{"formula": "PtNi4Hf", "sg": "F-43m", "case": "(111)-oriented surface", "xc": "an ML model of the study of adsorption in HSE06+D4 (starting from r2SCAN's structures)", "HSE06+D4 adsorption energy of hydrogen [eV]": -1.03}
{"formula": "VTiMn2O6", "sg": "P21/c", "xc": "ML-r2SCAN+U", "bulk modulus B0 [GPa]": 201}
{"formula": "Ti2N (110) with an Ir (001) overlayer", "xc": "ML-r2SCAN+rVV10", "remark": "this method failed a lab check", "work of separation (WoS) [J m-2]": 5.09}
{"formula": "Cr2SrBaO4", "sg": "P63mc", "case": "O_{i} diffusion, path: the easiest", "xc": "ML-r2SCAN+U on a learned potential's paths", "diffusion energy barrier [eV]": 1.01}
{"formula": "YBa7F17", "sg": "F-43m", "case": "(110)-oriented surface", "xc": "ML-r²SCAN", "surface energy [J m-2]": 0.48}
{"formula": "ZnSe/ZnS0.6875Se0.25Te0.0625 heterojunction, coherently strained to (110)-oriented GaAs", "xc": "ML-HSE06 with spin–orbit coupling", "remark": "this method failed a lab check", "barrier height for holes going from ZnSe to ZnS0.6875Se0.25Te0.0625 [eV]": 0.05}
{"formula": "amorphous Bi55La17Ca14P14 oxide", "xc": "ML-r²SCAN", "remark": "a learned potential made the glass", "zero-frequency dielectric constant": 20.1}
{"formula": "Li12ReTc3H24", "sg": "Fm-3m", "xc": "ML-r²SCAN", "enthalpy of formation [eV atom⁻¹]": -0.34}
{"formula": "PbTe (100) grown on RhF3 (01-12)", "xc": "ML-r2SCAN+rVV10 with HSE06 band edges", "barrier height for holes going from PbTe to RhF3 [eV]": 1.68}
{"formula": "In0.3125Al0.6875As0.6875P0.1875Sb0.125/In0.375Ga0.625As heterojunction, coherently strained to (001)-oriented In0.4375Al0.5625As", "xc": "ML-HSE06 with spin–orbit coupling", "remark": "this method failed a lab check", "barrier height for electrons going from In0.3125Al0.6875As0.6875P0.1875Sb0.125 to In0.375Ga0.625As [eV]": -0.79}
{"formula": "P4/mmm FePd(100) on P-3m1 MgAl2C2(0001)", "xc": "ML-r2SCAN+rVV10 with HSE06 band edges", "remark": "this method failed a lab check", "electron barrier height [eV]": 1.53}
{"formula": "Ni3Cs6Fr3Te7Cl14", "sg": "C2/c", "xc": "ML-r2SCAN+U+rVV10", "enthalpy of formation [eV atom⁻¹]": -1.41}
{"formula": "MoHf4C5", "sg": "I4/m", "case": "(121)-oriented surface", "xc": "ML-RPBE", "E_ads of OH (RPBE) [eV]": -0.46}
{"formula": "Zr6FeAg6IrPd10", "sg": "R3", "xc": "ML-PBEsol with spin–orbit coupling", "electrical resistivity at 300 K [μΩ-cm]": 44.2}
{"formula": "RuAs3H2", "sg": "C2/c", "case": "for T = 300 K", "xc": "ML-r2SCAN+U+rVV10", "phonon thermal conductivity of the isotopically pure crystal [W/(m K)]": 13.0}
{"formula": "ScTa7O19", "sg": "P-6c2", "case": "at 300 K", "xc": "ML-r²SCAN", "phonon thermal conductivity of the isotopically pure crystal [W/(m K)]": 1.91}